ML estimates:

With ML-r²SCAN shifted to the HSE06 gap+SOC, we obtain for FrRb3Au4 (R-3m) a predicted absorption onset relative to the band gap of 1.044 eV.

With ML-r²SCAN+rVV10 shifted to the HSE06 gap, we obtain for Rb7NaAs4P12 (P2, No. 3) a predicted absorption onset relative to the band gap of 0.119 eV.

With ML-r²SCAN+rVV10 shifted to the HSE06 gap, we obtain for C10H18F6N4Sn (P1, No. 1) a predicted absorption onset relative to the band gap of 0.124 eV.

Calculations on Rb2NaScAs2 (Ibam) with ML-r²SCAN+rVV10 shifted to the HSE06 gap yield a predicted absorption onset relative to the band gap of 0.372 eV.

With ML-r²SCAN+U shifted to the HSE06 gap, we obtain for La4Hf3Ni2O15 (Pnnm) a predicted absorption onset relative to the band gap of 0.129 eV.

With ML-r²SCAN+rVV10 shifted to the HSE06 gap, we obtain for MgZn3Te4 (P-43m) a predicted absorption onset relative to the band gap of 0.037 eV.

Calculations on K4BeAs2 (C222_1, No. 20) with ML-r²SCAN shifted to the HSE06 gap+SOC yield a predicted absorption onset relative to the band gap of 0.617 eV.

Calculations on Na2SrPa2O7 (I4/mmm, No. 139) with ML-r²SCAN shifted to the HSE06 gap+SOC yield a predicted absorption onset relative to the band gap of 0.583 eV.

Calculations on SbH3F2 (I-4, No. 82) with ML-r²SCAN+rVV10 shifted to the HSE06 gap yield a predicted absorption onset relative to the band gap of 0.225 eV.

Calculations on Rb2PtS2 (Cmc2_1, No. 36) with ML-r²SCAN shifted to the HSE06 gap yield a predicted absorption onset relative to the band gap of 0.612 eV.

Calculations on Rb3TiF7 (Cm, No. 8) with ML-r²SCAN shifted to the HSE06 gap yield a predicted absorption onset relative to the band gap of 0.061 eV.

Calculations on triuranium octoxide (Cmmm, No. 65) with ML-r²SCAN+U shifted to the HSE06 gap yield a predicted absorption onset relative to the band gap of 0.475 eV.

Calculations on AgAuF6 (R-3, No. 148) with ML-r²SCAN shifted to the HSE06 gap yield a predicted absorption onset relative to the band gap of 0.168 eV.

With ML-r²SCAN+rVV10 shifted to the HSE06 gap, we obtain for RbCuPSe3 (P2_1/c, No. 14) a predicted absorption onset relative to the band gap of 0.207 eV.

Calculations on Nb3H5Co3O8 (Cmc2_1, No. 36) with ML-r²SCAN+rVV10 shifted to the HSE06 gap yield a predicted absorption onset relative to the band gap of 0.173 eV.

Calculations on PbGeSi2O7 (C2, No. 5) with ML-r²SCAN shifted to the HSE06 gap+SOC yield a predicted absorption onset relative to the band gap of 0.210 eV.

With ML-r²SCAN+rVV10 shifted to the HSE06 gap, we obtain for Na2CeMgTe4 (P2/m, No. 10) a predicted absorption onset relative to the band gap of 0.230 eV.

With ML-r²SCAN+rVV10 shifted to the HSE06 gap, we obtain for As2Te2I (P-1, No. 2) a predicted absorption onset relative to the band gap of 0.237 eV.

Calculations on BaAc2Ti3O10 (Cmcm, No. 63) with ML-r²SCAN shifted to the HSE06 gap yield a predicted absorption onset relative to the band gap of 0.627 eV.

Calculations on RaFe6CoS3O8 (P1, No. 1) with ML-r²SCAN+U shifted to the HSE06 gap yield a predicted absorption onset relative to the band gap of 0.138 eV.

With ML-r²SCAN+rVV10 shifted to the HSE06 gap, we obtain for C7H7CrClO6 (C2/c, No. 15) a predicted absorption onset relative to the band gap of 0.028 eV.

With ML-r²SCAN shifted to the HSE06 gap, we obtain for K3Bi2F9 (R3m, No. 160) a predicted absorption onset relative to the band gap of 0.124 eV.

With ML-r²SCAN shifted to the HSE06 gap, we obtain for Y3TaO7 (C222_1, No. 20) a predicted absorption onset relative to the band gap of 0.390 eV.

Calculations on Rb3FeI5 (I422) with ML-r²SCAN+U+rVV10 shifted to the HSE06 gap yield a predicted absorption onset relative to the band gap of 0.081 eV.